Learned estimates of DFT results for known or invented materials (not calculations)

| Formula | Method | Remark | Result |
|---|---|---|---|
| YLuO3/SrHf0.25Ti0.75O3 on BaSnO3(001) | an ML model of a dielectric-dependent hybrid with spin–orbit coupling | this method failed a lab check | ΔEc (SrHf0.25Ti0.75O3 relative to YLuO3) -2.88 eV |
| KxAg1−xNbO3 (x = 0.5)/KSbO3 interface grown on LaSc0.25In0.75O3(001) | an ML model of a dielectric-dependent hybrid with spin–orbit coupling | this method failed a lab check | ΔEc (KSbO3 relative to K0.5Ag0.5NbO3) -1.78 eV |
| Sr0.5Ca0.5SnO3/BaTiO3 on NdScO3(001) | an ML model of a dielectric-dependent hybrid with spin–orbit coupling | this method failed a lab check | ΔEc (BaTiO3 relative to Sr0.5Ca0.5SnO3) -0.41 eV |
| β-Ga2O3/β-AlGaO3 on β-Ga2Te3(001) | an ML model of a dielectric-dependent hybrid with spin–orbit coupling | this method failed a lab check | ΔEc (β-AlGaO3 relative to β-Ga2O3) 0.90 eV |
| SrxCa1−xTiO3 (x = 0.5)/KxAg1−xSbO3 (x = 0.5) interface grown on KTa0.25Nb0.75O3(001) | an ML model of a dielectric-dependent hybrid with spin–orbit coupling | this method failed a lab check | ΔEc (K0.5Ag0.5SbO3 relative to Sr0.5Ca0.5TiO3) -2.21 eV |
| SrHfO3/SrSnO3 interface grown on SrTiO3(001) | an ML model of a dielectric-dependent hybrid with spin–orbit coupling | this method failed a lab check | ΔEc (SrSnO3 relative to SrHfO3) -2.03 eV |
| SrGeO3/BaxPb1−xHfO3 (x = 0.5) interface grown on SrHfO3(001) | an ML model of a dielectric-dependent hybrid with spin–orbit coupling | this method failed a lab check | ΔEc (Ba0.5Pb0.5HfO3 relative to SrGeO3) 2.53 eV |
| LaAlxSc1−xO3 (x = 0.5)/Ba0.5Pb0.5Hf0.25Ti0.75O3 interface grown on SrHfO3(001) | an ML model of a dielectric-dependent hybrid with spin–orbit coupling | this method failed a lab check | ΔEc (Ba0.5Pb0.5Hf0.25Ti0.75O3 relative to LaAl0.5Sc0.5O3) -2.81 eV |